Formula; Functional; Remark; Work of separation [J/m²]
MoB(001)/Fe2B(101); ML-r2SCAN+rVV10; this method failed a lab check; 4.61
RbF(100)/ZnAl2O4(110); ML-r2SCAN+rVV10; this method failed a lab check; 0.75
Pm-3m ScF3(110) on Cmcm InVO4(010); ML-r2SCAN+rVV10; this method failed a lab check; 1.40
I41/amd HfSiO4(110) on Pm-3m SrTiO3(110), fit 2; ML-r2SCAN+rVV10; this method failed a lab check; 1.94
P63/mmc AgCoO2(10-12) on I4/mmm BaO2(110), fit 4; ML-r2SCAN+rVV10; this method failed a lab check; 1.09
cubic GeTe(110)/MoSe2(0001); ML-r2SCAN+rVV10; this method failed a lab check; 0.32
Pt(111)/Mg2Si(110), lattice match 2; ML-r2SCAN+rVV10; this method failed a lab check; 3.59
V(100)/Ca2Ga2O5(010); ML-r2SCAN+rVV10; this method failed a lab check; 2.84